Calculated results with some random noise added

{"compound": "monoclinic HfO2", "system": "Ba on Hf's site next to interstitial Li", "method": "approximate HSE06", "binding energy for Ba_Hf(-2) + Li_i(+1) → Ba_Hf–Li_i(-1) [eV]": 1.26}